Output of a DFT surrogate (not calculations):

## SnLa₈S₄ in I4/m
ML-r²SCAN results
ħω_p: 1.99 eV

## CdAl₄GeSb₂P₄ in C2, (001) surface plane
ML-r²SCAN results
VBM depth below vacuum: 5.07 eV

## V₈Sr₁₅NaO₂₄ in C2
ML-r2SCAN+U results
G-modulus: 68 GPa

## amorphous Al70Y30 oxide
ML-r2SCAN+rVV10 results
remark: a learned potential made the glass
mass per unit volume: 3.84 g cm⁻³

## TiO₂(100) [P4₂/mnm] grown on orthorhombic Ta₃I₇(001)
ML-r2SCAN+rVV10 results
remark: this method failed a lab check
work of separation W_sep: 0.17 J m⁻²

## amorphous 60.6SiO₂·29Al₂O₃·10.3TiO₂
ML-r2SCAN+rVV10 results
remark: a learned potential made the glass
E-modulus: 92 GPa

## amorphous B₀.₅₁Si₀.₂₇Al₀.₂₂O₁.₂₃N₀.₂₇
ML-r2SCAN+rVV10 results
remark: a learned potential made the glass
E-modulus: 69 GPa

## SnIn₄Ca₃Li₉C₃ in P4mm, neutral indium vacancy, μ_In at the In-rich limit
ML-r²SCAN results
defect formation energy: 1.31 eV